| Formula | Functional | Free energy of grain boundary segregation [eV] |
|---|---|---|
| N impurity in Co at T = 450 K | ML-DFT (r2SCAN) | -0.68 |
| Br impurity in Rh at T = 850 K | ML-DFT (r2SCAN) | -1.35 |
| Hg impurity in Ag at T = 800 K | ML-DFT (r2SCAN) | -0.13 |
| Br in Ni at 600 K | ML-DFT (r2SCAN) | -1.27 |
| Cd impurity in W at T = 550 K | ML-DFT (r2SCAN) | -1.46 |
| Zn impurity in Al at T = 550 K | ML-DFT (r2SCAN) | -0.16 |
| Au impurity in Ni at T = 700 K | ML-DFT (r2SCAN) | -0.60 |
| Re in Al at 450 K | ML-DFT (r2SCAN) | -0.30 |
| S impurity in Ni at T = 700 K | ML-DFT (r2SCAN) | -1.22 |
| Re impurity in Al at T = 700 K | ML-DFT (r2SCAN) | -0.29 |
| Y impurity in Cu at T = 400 K | ML-DFT (r2SCAN) | -1.47 |
| Ru in Ni at 850 K | ML-DFT (r2SCAN) | -0.23 |
| Li impurity in Pt at T = 400 K | ML-DFT (r2SCAN) | -0.02 |
| S impurity in Au at T = 700 K | ML-DFT (r2SCAN) | -0.66 |
| W impurity in Pd at T = 650 K | ML-DFT (r2SCAN) | -0.15 |